Estimated by a model fitted to DFT

estimated hybrid DFT (HSE06) predicts that the Co_i–Li_B center in h-boron nitride (P6_3/mmc, hexagonal) (remark: shallow levels aren't counted) has a transition level below conduction band (+2/+1) of 5.31 eV.

estimated hybrid DFT (HSE06) predicts that the Y_Si–Sn_Si center in beta-silicon nitride (P6_3/m, hexagonal) (remark: shallow levels aren't counted) has a transition level above valence band (0/-1) of 1.01 eV.

estimated hybrid DFT (HSE06) predicts that the F_O–Be_Si center in α-quartz silica (P3_221, trigonal) (remark: shallow levels aren't counted) has a transition level above valence band (0/-1) of 1.52 eV.

surrogate hybrid DFT (HSE06) gives Li on Mo's site next to interstitial K in 2H-MoS2 (P63/mmc) (remark: shallow levels aren't counted) a transition level above valence band (0/-1) of 0.38 eV.

ML-hybrid DFT (HSE06) predicts that Ge on Ga's site next to P on Ga's site in CuAu-I ordered InGaAs2 (P-4m2) (an ordered alloy) (remark: shallow levels aren't counted) has a transition level below conduction band (+2/+1) of 0.39 eV.

ML-estimated DFT (r2SCAN) predicts that Sb migration by the interstitial mechanism in BeO (P63mc) (wurtzite, charge -1) has a migration barrier of 1.06 eV.

ML-hybrid DFT (HSE06) predicts that Hf on Zr's site next to P on O's site in monoclinic ZrO2 (P21/c) has a binding energy (positive if they attract) (Hf_Zr(0) + P_O(-1) → Hf_Zr–P_O(-1)) of 0 eV.

ML-estimated hybrid DFT (HSE06) gives the In_Ge–Al_Ge center in diamond-cubic germanium (Fd-3m, cubic) a binding energy (positive if they attract) (between neutral defects) of -0.12 eV.

ML-hybrid DFT (HSE06) gives the Cl_i–In_C center in zinc blende silicon carbide (remark: shallow levels aren't counted) a transition level above valence band (+1/0) of 1.05 eV.

ML-estimated DFT (r2SCAN) gives diffusion of interstitial Co in orthorhombic disilicon dinitride oxide (Si2N2O) (Cmc2_1, orthorhombic) (orthorhombic, -1 charge state) a migration barrier of 0.65 eV.

ML-estimated hybrid DFT (HSE06) predicts that the Sb_Zn–N_O center in B4 zinc oxide has a binding energy (positive if they attract) (N_O(-1) + Sb_Zn(+2) → N_O–Sb_Zn(+1)) of 1.85 eV.

ML-hybrid DFT (HSE06) gives the Sc_Al–Cl_As center in zinc blende aluminum arsenide (remark: shallow levels aren't counted) a transition level below conduction band (+1/0) of 0.73 eV.

surrogate hybrid DFT (HSE06) gives Lu on Al's site next to Ti on Al's site in θ-Al2O3 (C2/m) a binding energy (positive if they attract) (Lu_Al(0) + Ti_Al(-1) → Lu_Al–Ti_Al(-1)) of 0.32 eV.

ML-hybrid DFT (HSE06) predicts that Sb on Si's site next to interstitial Na in diamond cubic Si (Fd-3m) has a binding energy (positive if they attract) (between neutral defects) of -0.05 eV.

ML-predicted hybrid DFT (HSE06) predicts that the N_Si–B_Si center in zinc blende Si0.5Ge0.5 (atomically ordered alloy) has a binding energy (positive if they attract) (between neutral defects) of 0.7 eV.

ML-estimated hybrid DFT (HSE06) predicts that P on Se's site next to Ti on W's site in 2H-WSe2 (P63/mmc) has a binding energy (positive if they attract) (Fermi level at the valence band's top) of 0.2 eV.

ML-estimated hybrid DFT (HSE06) predicts that the Ti_Hf–Ca_Hf center in orthorhombic hafnia (HfO2) (Pca2_1, orthorhombic) (remark: shallow levels aren't counted) has a transition level below conduction band (+1/0) of 5.55 eV.

ML-DFT (r2SCAN) gives diffusion of interstitial Ta in monoclinic IGZO (InGaZnO4) (P2/m, monoclinic) (ordered crystalline, +3 charge state) a migration barrier of 1.13 eV.

estimated hybrid DFT (HSE06) gives diffusion of interstitial Cr in rhombohedral LAO (LaAlO3) (R-3c, rhombohedral) (rhombohedral, +2 charge state) a migration barrier of 1.71 eV.

ML-hybrid DFT (HSE06) predicts that the Be_i–Ta_Ga center in wurtzite gallium nitride has a binding energy (positive if they attract) (Ta_Ga(0) + Be_i(+2) + 2 e⁻ → Ta_Ga–Be_i(0)) of 0.79 eV.

surrogate hybrid DFT (HSE06) gives the O_i–P_C center in diamond (carbon) (remark: shallow levels aren't counted) a transition level above valence band (+1/-1) of 2.57 eV.

estimated hybrid DFT (HSE06) predicts that C on Ti's site next to Ge on Ti's site in anatase TiO2 (I41/amd) has a binding energy (positive if they attract) (between neutral defects) of 0.25 eV.

estimated hybrid DFT (HSE06) gives the Zr_Sn–Zn_Sn center in α-tin monoxide (remark: shallow levels aren't counted) a transition level above valence band (-1/-2) of 0.52 eV.

ML-hybrid DFT (HSE06) predicts that the Sb_Al–B_Al center in 2H-aluminum nitride has a binding energy (positive if they attract) (B_Al(0) + Sb_Al(+2) → B_Al–Sb_Al(+2)) of 0.33 eV.